Estimates, from a fitted model

Table. ML-estimated Debye temperature θ_D [K].
Ti4Al20Te: 502
Cu$_{0.04}$Ag$_{0.96}$InTe$_{2}$: 159
IrSrGe$_{3}$ (#194): 261
ErCu4Rh (F-43m): 306
MgLiCO$_{3}$: 621
SmPdZn0.25Be0.75: 229
Nd$_{7}$Nb$_{3}$Co$_{5}$BaO$_{24}$: 428
Ga$_{20}$SeV$_{4}$: 300
Mn$_{2}$ZrSi$_{2}$: 526
PdNdSi$_{3}$: 383
Sn$_{0.1}$Al$_{0.91}$Co$_{0.495}$Ni$_{0.495}$: 498
Pt$_{2}$InNb: 178
NaAlCr2O8 (C2/m): 433
Cu$_{3}$KO$_{12}$Ru$_{4}$: 510
Y$_{4}$Yb$_{3}$: 150
CoNi$_{8}$Lu$_{2}$: 347
RuTiSb: 298
Co$_{3}$K$_{2}$S$_{4}$: 250
Li$_{1.95}$Na$_{0.05}$ZnSn: 315
In2SmSb9: 188
Co$_{4}$La$_{3}$ (#148): 175
SmSi2Pt: 345
FeRu2: 493
Mo$_{3}$Ni$_{2}$C: 493